Estimated by a model fitted to DFT

We ran estimated HSE06 on interstitial Mn [+3] in GaP (zinc-blende) and found that its migration enthalpy is 1.18 eV.
We ran ML-estimated r2SCAN on interstitial Cu [+2] in Al2O3 (θ-phase) and found that its long-range migration barrier is 0.31 eV.
We ran ML-r2SCAN on Sb on Mg moving with a neighbouring V_Mg in the +1 charge state in rock-salt MgO and found that its migration barrier is 3.28 eV.
We ran ML-estimated HSE06 on interstitial Pd carrying total charge +2 in GaAs (zinc-blende) and found that its migration barrier is 0.6 eV.
We ran estimated HSE06 on N interstitial in charge state -3 in polar orthorhombic HfO2 and found that its rate-limiting migration barrier is 1.3 eV.
When Zn hopping via vacancies in TiO2 [P42/mnm] (rutile, on Ti's site, paired with a vacancy of Ti, charge -6) is calculated with estimated r2SCAN, the migration energy is 1.58 eV.
When the +1 state of Mo_Ge–V_Ge pair in Ge [Fd-3m] (diamond-cubic) is calculated with ML-r2SCAN, the long-range migration barrier is 1.38 eV.
When interstitially diffusing Au with charge +3 in YF3 (orthorhombic) is calculated with ML-estimated r2SCAN, the migration barrier is 2.04 eV.
We ran estimated HSE06 on migration of interstitial W in ZnS [F-43m] (zinc-blende, charge +6) and found that its migration barrier is 2.27 eV.
When migration of interstitial chromium in C [Fd-3m] (diamond-cubic, charge +1) is calculated with ML-r2SCAN, the migration barrier is 1.63 eV.
We ran ML-HSE06 on Fe(Zn) diffusing via V(Zn) with charge -2 in ZnO (wurtzite) and found that its activation energy for migration is 1.1 eV.
We ran estimated r2SCAN on the Ga_Al–V_Al complex, q = -3 in zinc-blende AlAs and found that its rate-limiting migration barrier is 1.92 eV.
When As in interstitial configuration, q = +3 in SiC (3C) is calculated with surrogate r2SCAN, the migration enthalpy is 3.48 eV.
We ran ML-predicted r2SCAN on interstitial Co in the +3 charge state in wurtzite GaN and found that its migration enthalpy is 1.87 eV.
We ran ML-predicted r2SCAN on N_i, q = -1 in hafnon, HfSiO4 and found that its migration energy is 1.21 eV.
When the Ca_Rh–V_Rh complex in fcc Rh is calculated with ML-r2SCAN, the migration enthalpy is 2.02 eV.
We ran ML-HSE06 on interstitial S atoms [-2] in InGaZnO4 [P2/m] (ordered crystalline) and found that its long-range migration barrier is 1.24 eV.
We ran ML-estimated r2SCAN on mobile interstitial Sn [0] in Si2N2O [Cmc21] (orthorhombic) and found that its migration barrier is 0.93 eV.
We ran ML-estimated HSE06 on interstitial boron diffusion in Y2O3 [Ia-3] (bixbyite, charge +3) and found that its long-range migration barrier is 2.07 eV.
When the Zn_Si-V_Si pair in CoSi2 [Fm-3m] (fluorite-type) is calculated with ML-r2SCAN, the hopping barrier for long-range diffusion is 1.9 eV.
When In hopping via vacancies in Ta [Im-3m] (bcc, on Ta's site, paired with a vacancy of Ta) is calculated with ML-predicted r2SCAN, the hopping barrier for long-range diffusion is 1 eV.
We ran surrogate HSE06 on the -2 state of Be(Zn) diffusing via V(Zn) in ZnSe (zinc-blende) and found that its hopping barrier for long-range diffusion is 1.51 eV.
We ran ML-estimated r2SCAN on interstitial Te carrying total charge +2 in cuprite Cu2O and found that its kinetic barrier to long-range diffusion is 0.65 eV.
We ran estimated r2SCAN on Na on Co moving with a neighbouring V_Co in Co (hcp) and found that its migration barrier is 1.35 eV.